Approximate values: calculated results with some random noise added.

Modelling a Σ3(111) Mo GB with S inserted in cavity 1 with approximate r2SCAN (Ansatz, on a learned potential's structure, mesh ang: 24), one finds that the segregation energy per point defect is about -2.40 eV.
If you need the maximum E_saddle among steps that move the dopant for diffusion of the F_O-V_O complex in α-quartz SiO2 (P3221, #154, charge state +1) (remark: r2SCAN's barrier changed by +0.31 eV from the smaller supercell to the larger, so it may not be converged in the cell's size; The r2SCAN search in 72 sites also met a path whose top is at only about 4.1 eV; At the highest saddle the closed shell isn't the lowest electronic state), approximate DFT (r2SCAN) gives 4.50 eV.
We consider the P-H pair (P_Si–H_i) in hafnon (HfSiO4), for which the approximate DFT (r2SCAN) E(2-/0) - E_VBM is about 5.33 eV.
Note that the approximate hybrid DFT (HSE06) CBO (Si0.5Ge0.5 relative to Ge) for the Si0.5Ge0.5/Ge(001) heterointerface (remark: the alloy is an ordered stand-in) is -0.1 eV.
Approximate HSE06 + SOC predicts the CBO (Al0.8125Ga0.1875N relative to Al0.3125Ga0.6875N) for the interface of AlxGa1−xN (x = 0.3125) with AlxGa1−xN (x = 0.8125) grown on Al0.8125Ga0.1875N(0001) to be about 0.8 eV.
Approximate DFT (r2SCAN) maximum E_saddle among steps that move the dopant for Sn migration by the vacancy mechanism in Ag (Fm-3m, fcc, on Ag's site, paired with a vacancy of Ag): about 0.32 eV.
Estimated Gibbs free energy of grain boundary segregation for Re solute in Ag at 500 K (approximate DFT (r2SCAN)): about -0.25 eV.
